Surrogate-model predictions

Calculations on Sc(0001) deposited on Ta-terminated ε-Fe2N-type Ta2N(0001) with ML-estimated r²SCAN+rVV10 (remark: this method has passed no lab check, and failed one on pairs that react) yield a work of separation of 3.94 J m⁻². Calculations on fcc Au(110) grown on cubic LaPd3(100) with ML-estimated r²SCAN+rVV10 yield a work of separation of 2.99 J m⁻². With ML-estimated r²SCAN+rVV10, we obtain for tetragonal NbAs(001) grown on orthorhombic Pd2B(010) a work of separation of 3.36 J m⁻². With ML-estimated r²SCAN+rVV10, we obtain for Pm-3m LaCd(100) on Fm-3m LiF(100) (remark: this method failed a lab check: work of separation) a work of separation of 0.44 J m⁻². With ML-estimated r²SCAN+rVV10, we obtain for cubic Ba3SnO(110) grown on NaTl-type LiGa(110) a work of separation of 0.86 J m⁻². With ML-estimated r²SCAN+rVV10, we obtain for P63/mmc NiSb(0001) on P63/mmc Ru(0001) a work of separation of 3.84 J m⁻². Calculations on cubic TbHg(100) grown on cubic ScS(100) with ML-estimated r²SCAN+rVV10 yield a work of separation of 1.95 J m⁻². Calculations on P6/mmm MgB2(10-11) on I4/mmm Sr4P2O(001) with ML-estimated r²SCAN+rVV10 (remark: this method failed a lab check: work of separation) yield a work of separation of 0.89 J m⁻².